Estimates, from a fitted model

For each compound: ML-estimated volume modulus [GPa]; ML-estimated elastic modulus [GPa]
Hf4N3 237 339
Ga3W2 180 216
Si6Ag 93 114
In4SnO4 71 79
Nb2O3 179 230
SmCoGe3 100 136
NaAlSi3S8 26.5 36.9
Na2Ga2Si3Ag4O12 82 71